Approximate values from a learned model for known or invented materials.

formula	space group	case	method	result
Zn2LaO4I	P4/mmm, tetragonal	at 300 K	ML-r2SCAN meta-GGA	median lifetime (heat carriers) 4.4 ps
Rh4C2Se	R-3m, rhombohedral	-	ML-r2SCAN meta-GGA	interband ε2 (5 eV) 9.1
Sr7V3SiRh14S34	P21/c, monoclinic	-	ML-r2SCAN meta-GGA	cohesive energy 4.67 eV/atom
Ti3Sr4O10	Fmm2, orthorhombic	-	ML-r2SCAN meta-GGA	vibrational free energy (200 K) 46.5 meV/atom
C12H11F3N6	P-1	-	ML-r²SCAN+rVV10	volume 9.61 Å³ per atom
Mo2VNb12Ta3	Cmm2, orthorhombic	-	ML-r2SCAN meta-GGA	wavelength (dip in reflectance) 476 nm
FeAl6	Cmcm	-	ML-r2SCAN meta-GGA	elastic constant (C66) 69.5 GPa
H3NiPd3	Imm2, orthorhombic	-	ML-r2SCAN meta-GGA	reflectance (650 nm) 58.7 %
Cs2Cr6Bi3F10	P-4m2	-	ML-r²SCAN+rVV10	net moment 0.001 μB per atom
Zn6Ni6Sc	Immm, orthorhombic	-	ML-r2SCAN meta-GGA	unscreened plasma energy of free electrons 4.05 eV
InGa3Al2	P4/mmm	-	ML-r2SCAN meta-GGA	elastic constant (C33) 75 GPa
CoNiCa2O6	P21/c, monoclinic	-	ML-r²SCAN+U	estimated least direct gap 0.46 eV